Rough figures, taken from calculations and perturbed at random

Crystal & System & Theory & Pair binding energy (neutral pair from neutral constituents, energy cost of separating the pair) [eV] \\
\hline
alpha-quartz GeO$_{2}$ & P substitutional on Ge neighboring a N substitutional on O & approximate HSE06 & 3.41 \\